Estimated by a model fitted to DFT

We ran surrogate r2SCAN+rVV10 on TiSi-ended Mn5Si3-type pentatitanium trisilicide (0001) covered by beryllium(0001) (remark: this method has passed no lab check, and failed one on pairs that react) and found that its work of separation W_sep is 3 J/m2.
We ran surrogate r2SCAN+rVV10 on P-3m1 NiTe2(0001) on I41/a CaWO4(112) (remark: this method failed a lab check: work of separation) and found that its work of separation W_sep is 0.31 J/m2.
We ran surrogate r2SCAN+rVV10 on a film of tungsten diphosphide (010) on Ca3BN3(110) (remark: this method failed a lab check: work of separation) and found that its work of separation W_sep is 1.32 J/m2.
We ran surrogate r2SCAN+rVV10 on Al(001) on HfC(001) (rock salt structure) (remark: this method has passed no lab check, and failed one on pairs that react) and found that its work of separation W_sep is 2.17 J/m2.
When a film of tantalum diarsenide (20-1) on gold(110) is calculated with surrogate r2SCAN+rVV10, the work of separation W_sep is 1.86 J/m2.
When a film of strontium molybdate (001) on NaInSe2(01-12) is calculated with surrogate r2SCAN+rVV10, the work of separation W_sep is 0.36 J/m2.
We ran surrogate r2SCAN+rVV10 on a film of thallium(10-10) on hexagonal cadmium selenide (11-20) (remark: this method failed a lab check: work of separation) and found that its work of separation W_sep is 0.42 J/m2.
We ran surrogate r2SCAN+rVV10 on a film of yttrium antimonide (100) on cubic germanium telluride (111) (remark: this method failed a lab check: work of separation) and found that its work of separation W_sep is 0.62 J/m2.
When P6/mmm NbAu2(11-20) on Pm-3m AuZn(111) is calculated with surrogate r2SCAN+rVV10, the work of separation W_sep is 2.74 J/m2.
We ran surrogate r2SCAN+rVV10 on a film of iridium(111) on cobalt monogermanide (110) and found that its work of separation W_sep is 4.25 J/m2.
We ran surrogate r2SCAN+rVV10 on a film of hafnium nitride (100) on Ca4As2O(001) (remark: this method failed a lab check: work of separation) and found that its work of separation W_sep is 0.87 J/m2.
When Fm-3m TiN(100) on I4/mcm RbN3(001) is calculated with surrogate r2SCAN+rVV10 (remark: this method failed a lab check: work of separation), the work of separation W_sep is 0.64 J/m2.
When a film of cubic germanium telluride (110) on cuprous oxide (110) is calculated with surrogate r2SCAN+rVV10, the work of separation W_sep is 1.29 J/m2.
When a film of Y2BiO2(101) on dinickel germanide (100) is calculated with surrogate r2SCAN+rVV10, the work of separation W_sep is 1.6 J/m2.
We ran surrogate r2SCAN+rVV10 on Fm-3m Ni(111) on I41/amd TiO2(101) (remark: this method failed a lab check: work of separation) and found that its work of separation W_sep is 1.22 J/m2.
When I4/mmm Rb2HgO2(001) on Fd-3m ZnGa2O4(100) is calculated with surrogate r2SCAN+rVV10, the work of separation W_sep is 0.93 J/m2.